Output of a DFT surrogate.

formula & space group & system & functional & remark & result \\
\hline
2L-AgInSb2Se6 & - & - & ML-r2SCAN+rVV10 & this method failed a lab check & reversible work of separation per unit interface area 0.340 J/m2 \\
GaPd2Sc & Fm-3m, #225 & - & ML-GGA-PBEsol & - & intrinsic resistivity at 300 K 26.2 μΩ·cm \\
Li8Mn5O10 & P1 & - & ML-r2SCAN+U & - & effective mass of holes 11.1 m0 \\
Bi2Se3 & R-3m, #166 & Pb incorporated on the Bi sublattice (Pb(Bi)) & ML-HSE06 & further charges may be stable & E(0/1−) - E_VBM 0.00 eV \\
CuDy3SiS7 & P6_3, #173 & at T = 300 K & ML-r2SCAN+rVV10 & - & κ_lat without phonon-isotope scattering 2.36 W/m·K \\
TeSb2Se4 & R3m & - & ML-r2SCAN+rVV10 & - & r2SCAN-BTE orientationally averaged lattice thermal conductivity at 300 K in the isotopically pure limit 1.16 W/m·K \\
BiAuPtBaSb & P2_1/m, #11 & (10-1) surface plane & ML-r2SCAN+rVV10 & - & E_vac − EF 3.74 eV \\
Cr2S3 & R-3m & - & ML-HSE06, on the structure from r2SCAN+rVV10 & - & HSE06 electronic dielectric constant 9.4 \\
Ta2AlC on top of CdZnTe2 (001) & - & - & ML-r²SCAN & - & interface energy 0.75 J/m2 \\
Zn4Cu9Sr & I4/mcm, #140 & - & ML-r²SCAN & - & intrinsic resistivity at 300 K 11.1 μΩ·cm \\
2L-Nb2CSe2 & - & - & ML-r2SCAN+rVV10 & this method failed a lab check & reversible work of separation per unit interface area 0.386 J/m2 \\
amorphous Si8Ag15S77 & - & - & ML-r²SCAN & a learned potential made the glass & DC dielectric constant 10.2 \\
Zn7Pt4Ba3 & Immm, #71 & (012) surface plane & ML-r²SCAN & - & surface energy γ 0.73 J/m2 \\
tin dioxide (110)/hafnium (0001) interface & - & - & ML-r2SCAN+rVV10 with HSE06 band edges & - & Schottky barrier height for electrons -0.48 eV \\
BaZn3S4 & I-42m & - & ML-r2SCAN, quasi-harmonic to first order & - & average linear CTE at 300 K (r2SCAN) 10.9 ppm/K \\
hexagonal molybdenum diselenide (0001) grown on orthorhombic indium(I) iodide (111) & - & - & ML-r2SCAN+rVV10 & this method failed a lab check & work of separation (WoS) 0.32 J/m2 \\